Estimates, from a fitted model

# ML-estimated incompressibility [GPa]
Zn₀.₉₄Fe₀.₀₆S: 76
Ba0.1Sr0.9FeO2.5: 130
MnAuC: 110
Al(IO₃)₃: 37
Mn₂Al₄ZnO₉: 200
Zr₀.₄₅Ni₂Sn₂.₅₅: 120
MgNbZrV: 90
Sb₂Zr₂O₇: 90
MnTi₂: 130
Y2Pt2O5: 180
Li₂TeBr₆: 17
Cr₂Fe₃Bi₂P: 90
CeInZrTi: 68
MoC: 350
Ca(NiSb₃)₄: 80
H₄As₄PBrO₆: 20